The numbers that follow are not calculations or measurements: all are machine-learned estimates of what the specified method would give. Some random noise has been added.

The pair binding energy obtained with ML-HSE06 for the S_Si substitutional defect paired with one Cu atom in an interstitial position at nearest-neighbour distance in Si (Fd-3m) (remark: all defects neutral) is 0.71 eV.
Estimated full dissociation energy (cost of separating the cluster into a vacancy and individual dopants, all neutral) for a single PBi3V defect in Ge (ML-HSE06): about 6.0 eV.
For the B_i defect trapped by a single As3V defect in silicon (remark: all defects neutral), the stepwise interstitial binding energy expected from ML-HSE06 is 4.7 eV.
As for an interstitial Mn atom bound to the dopant-decorated vacancy P2V in silicon, the attachment energy (one extra neutral interstitial joining a neutral cluster, positive if bound) with ML-HSE06 comes out at 3.21 eV.
In ML-HSE06, the binding energy (drop in energy from two distant neutral defects to one neutral pair) associated with the Si vacancy adjacent to the Na_Si substitutional defect in SiGe, ordered as zinc blende (the real alloy is random) is 2.2 eV.
The value we adopt for the ML-HSE06 interstitial trapping energy of the complex formed when Pd at an interstitial site joins the vacancy-dopant cluster Al3V in silicon (remark: all defects neutral) is 3.16 eV.
For an interstitial Al atom attached to a vacancy whose nearest neighbours include two S in germanium, the ML-HSE06 trap binding energy (last interstitial only, all species neutral, positive if trapped) is 3.8 eV.
Using ML-HSE06, we find that the total complex binding energy (summed formation energies of the neutral constituents minus that of the neutral cluster) for a vacancy with one Bi and two Sn on neighbouring lattice sites in germanium is 3.0 eV.
The value we adopt for the ML-HSE06 cumulative binding energy of the vacancy-centred Ge3SnV cluster in silicon (remark: all defects neutral) is 2.4 eV.
The ML-HSE06 result for the binding energy (cost of moving the two defects far apart, all species neutral) of a complex of one Mn atom in an interstitial position and the Pd_i defect at nearest-neighbour separation in Ge (Fd-3m) is about 0.95 eV.
Using ML-HSE06, we find that the complex binding energy (sum of the two neutral formation energies minus that of the neutral pair) for the first-neighbour pair formed by substitutional Ca on the Si site and an extra Mo atom between lattice sites in silicon is 2.4 eV.
The pair binding strength (energy by which the neutral pair lies below its separate neutral constituents) that ML-HSE06 assigns to a complex of substitutional W on the Ge site and a single Ge vacancy at nearest-neighbour separation in SiGe, ordered as zinc blende (the real alloy is random) is 2.0 eV.
For SiGe containing a vacancy on the Ge sublattice and a single C atom replacing Si as nearest neighbours (remark: all defects neutral), the ML-HSE06 pairwise binding energy is -0.3 eV.
For an interstitial Au atom with S at a site normally held by Ge as its nearest neighbour in SiGe, ordered as zinc blende (the real alloy is random), the ML-HSE06 neutral-pair binding energy is 1.9 eV.
For interstitial vanadium trapped by a cluster of two Mg substituted next to a vacancy in silicon, we find the ML-HSE06 neutral-interstitial binding energy to be 2.3 eV.
Method: ML-HSE06; property: defect-pair binding energy; structure: a complex of the Mn_Ge substitutional defect and the Mn_i defect at nearest-neighbour separation in SiGe (remark: all defects neutral); value: 2.6 eV.
We consider an extra Al atom between lattice sites trapped by the dopant-decorated vacancy PV in Si (Fd-3m), for which the ML-HSE06 sequential binding energy (energy with which the preformed neutral cluster holds one further neutral interstitial) is 6.5 eV.
